1. Y6TiCuSn6Au3 (I4mm): ML-r2SCAN shear modulus G 41.6 GPa
2. β-AlIn0.5Ga0.5O3/β-In0.5Ga1.5O3 on β-Al0.25In0.5Ga1.25O3(−201): an ML model of a dielectric-dependent hybrid + spin-orbit coupling (remark: this method failed a lab check) electron barrier from β-AlIn0.5Ga0.5O3 into β-In0.5Ga1.5O3 -0.43 eV
3. AlSnF7 (C2221): ML-r2SCAN+rVV10 shear modulus G 47.4 GPa
4. HfFeCu2 (P21, #4): ML-HSE06 estimated band-gap energy 0.00 eV
5. MgAlInSe4 (Imma, #74): ML-r2SCAN r2SCAN electronic dielectric constant 7.07
6. Cu9Ca8Fe3Sb4O27 (Cm, #8): ML-r2SCAN+U shear modulus G 38.8 GPa
7. BaNp4O6 (P4/mmm): ML-r2SCAN bulk modulus B_0 119 GPa
8. Ca3Pd7Ag2 (R-3m, #166), neutral Ag monovacancy, μ_Ag at the Ag-rich limit: ML-PBEsol E_form 0.89 eV
9. ordered PtGa0.5Al0.5 (P21, #4), (100) slab: ML-r2SCAN+rVV10 WF 4.68 eV
10. Cs2Ba3Ga7Rh3Au (R-3m, #166): ML-r2SCAN+rVV10 ħω_p 2.48 eV
11. CrMn5Ga6As6 (Cmm2, #35): ML-r2SCAN formation enthalpy -0.26 eV/atom
12. β-In0.5Ga1.5O3/β-AlGaO3 on β-Al0.5In0.25Ga1.25O3(010): an ML model of a dielectric-dependent hybrid + spin-orbit coupling (remark: this method failed a lab check) hole barrier from β-In0.5Ga1.5O3 into β-AlGaO3 0.04 eV
13. KNa2Sc(PO4)2 (P21/c, #14): ML-r2SCAN (remark: without LO-TO splitting) highest-frequency Γ mode without LO–TO splitting 1171 cm^-1
14. Mg10Cu3Ni6Rh3 (Cmmm, #65): ML-r2SCAN formation enthalpy -0.21 eV/atom
15. Tb2O2Te(102)/Si(100), lattice match 2: ML-r2SCAN+rVV10 with HSE06 band edges (remark: 4f levels left out) hole barrier from Tb2O2Te into Si -0.66 eV
16. Hf2Ti3Ga4 (Cmcm), Ti and Ga on each other's sites, charge: 0: ML-r2SCAN formation energy of a close antisite pair 1.54 eV